Cs₂CeAs₂O₆ [C2/m, #12] by ML-r²SCAN+rVV10 shifted to the HSE06 gap => birefringence at long wavelengths 0.20
In4Si7Ge3Se18S4 [P-1] by ML-r²SCAN+rVV10 shifted to the HSE06 gap => birefringence at long wavelengths 0.17
Ag₂ClBr [I4̄2d, #122] by ML-r²SCAN+rVV10 shifted to the HSE06 gap => birefringence at long wavelengths 0.016
Fr₂K₄Zn₂O₅ [C2/m, #12] by ML-r²SCAN shifted to the HSE06 gap => birefringence at long wavelengths 0.08
Tl2Li2TiN4 [C222] by ML-r²SCAN+rVV10 shifted to the HSE06 gap => birefringence at long wavelengths 0.14
CsCeIn2Cl6 [R3] by ML-r²SCAN+U+rVV10 shifted to the HSE06 gap => birefringence at long wavelengths 0.012
Sr₃Sb₄ [Fdd2, #43] by ML-r²SCAN+rVV10 shifted to the HSE06 gap => birefringence at long wavelengths 0.7
K₄Ba₃As₄ [C2/c, #15] by ML-r²SCAN+rVV10 shifted to the HSE06 gap => birefringence at long wavelengths 0.14
Ba₃ZrMo₂O₉ [C2, #5] by ML-r²SCAN+U shifted to the HSE06 gap => birefringence at long wavelengths 0.3
LaYSb₂Te₆ [P312, #149] by ML-r²SCAN+rVV10 shifted to the HSE06 gap => birefringence at long wavelengths 0.21
CaTaMn₃NbO₁₂ [P3̄m1, #164] by ML-r²SCAN+U shifted to the HSE06 gap => birefringence at long wavelengths 0.17
Rb₂Tl₂NpS₄ [C2/m, #12] by ML-r²SCAN+rVV10 shifted to the HSE06 gap => birefringence at long wavelengths 0.15